Machine-learning estimates, not calculations

S migration by the vacancy mechanism in Si2N2O (space group Cmc21) (orthorhombic, on N's site, paired with a vacancy of N, charge -2) was studied in ML-r2SCAN meta-GGA, where its migration barrier equals 4.68 eV.
Within ML-predicted HSE06 hybrid DFT, Ta migration by the vacancy mechanism in YOF (space group R-3m) (rhombohedral, on Y's site, paired with a vacancy of Y, charge -1) is found to have a migration barrier of 3.41 eV.
Hf<sub>i</sub> diffusion in zircon-type ZrSiO<sub>4</sub> (space group #141) (q=+4) was studied in ML-predicted r2SCAN meta-GGA, where its migration barrier equals 1.04 eV.
Within estimated r2SCAN meta-GGA, Ag<sub>i</sub> diffusion in zircon-type hafnium(IV) silicate (space group #141) (q=-1) is found to have a migration barrier of 0.25 eV.
Within ML-predicted HSE06 hybrid DFT, Si-vacancy-assisted migration of Si-site Y in 4H-carborundum (space group #186) (q=+3) is found to have a migration barrier of 5.06 eV.
Mo<sub>i</sub> diffusion in rutile titanium(IV) oxide (space group #136) (q=+4) was studied in surrogate r2SCAN meta-GGA, where its migration barrier equals 1.53 eV.
Within ML-HSE06 hybrid DFT, Ta<sub>i</sub> diffusion in θ-aluminum(III) oxide (space group #12) (q=+4) is found to have a migration barrier of 1.9 eV.
Within ML-predicted HSE06 hybrid DFT, Pt<sub>i</sub> diffusion in bixbyite yttrium sesquioxide (space group #206) (q=+1) is found to have a migration barrier of 1.25 eV.
Cu migration by the interstitial mechanism in Sc2O3 (space group Ia-3) (bixbyite, charge +1) was studied in ML-predicted r2SCAN meta-GGA, where its migration barrier equals 0.78 eV.
Zr migration by the vacancy mechanism in CaF2 (space group Fm-3m) (fluorite-type, on Ca's site, paired with a vacancy of Ca, charge 0) was studied in ML-predicted HSE06 hybrid DFT, where its migration barrier equals 2.82 eV.
Zr<sub>i</sub> diffusion in rhombohedral lithium metatantalate (space group #161) (q=+4) was studied in ML-HSE06 hybrid DFT, where its migration barrier equals 2.56 eV.
B-vacancy-assisted migration of B-site Hf in zinc-blende boron monoarsenide (space group #216) (q=-2) was studied in estimated r2SCAN meta-GGA, where its migration barrier equals 3.72 eV.
Within surrogate r2SCAN meta-GGA, Re migration by the interstitial mechanism in SnO2 (space group P42/mnm) (rutile, charge +3) is found to have a migration barrier of 1.7 eV.
Na<sub>i</sub> diffusion in zinc-blende gallium monophosphide (space group #216) (q=+1) was studied in ML-HSE06 hybrid DFT, where its migration barrier equals 1.04 eV.
Ti-vacancy-assisted migration of Ti-site Ge in rock-salt titanium(IV) carbide (space group #225) was studied in ML-predicted r2SCAN meta-GGA, where its migration barrier equals 4.83 eV.
Within surrogate HSE06 hybrid DFT, Cl migration by the interstitial mechanism in La2O3 (space group P-3m1) (hexagonal, charge +1) is found to have a migration barrier of 1.25 eV.